Estimates for ideal, clean interfaces

According to ML-estimated r2SCAN+rVV10, CaMg2Bi2 (0001) (P-3m1) covered by FeNi3 (111) (Pm-3m) (remark: this method failed a lab check: work of separation) has a W_sep of 1.77 J m⁻². According to ML-estimated r2SCAN+rVV10, TmTl (111) (Pm-3m) covered by LaZn5 (0001) (P6/mmm) has a W_sep of 2.49 J m⁻².